Estimates, from a fitted model

Columns: ML-estimated melting point T_m [K]; ML-estimated rigidity modulus [GPa]; ML-estimated average volume per atom [Å³]; ML-estimated enthalpy of formation [eV/atom]; ML-estimated elastic modulus E [GPa]
scandium tribromide (ScBr3) is 1009 10.0 30.5 -1.99 26
Na2PtN4Cl2O8 is 519 9.5 15.55 -0.63 25
GdS0.9768N0.0302O0.015 is 2549 50 21.4 -2.30 120
Zn2Pb is 518 17.2 22.0 0.09 46
B2Pd is 1645 84 9.31 -0.13 220
Rb6CoCl8 is 791 8.4 32.0 -1.99 22
Te4Sb3 is 864 17.6 32.0 -0.12 46
MnSiO is 1468 62 13.07 -1.42 160
Na2Si2Hg3O8 is 1090 27.3 13.58 -1.84 73
SmNi10Sb5As4 is 1374 54 16.03 -0.43 140
Tl2As is 606 13.4 27.5 -0.02 35
Zr4V7Sn is 1715 42.5 17.46 -0.20 110
disodium dimolybdate (Na2Mo2O7) is 914 22.8 14.08 -2.10 59
YbMn is 1149 25.3 23.4 -0.08 61
FeGdIn is 1353 37.3 21.2 -0.33 100
Zn(TcO4)2 (No. 164) is 843 16.5 15.37 -1.47 42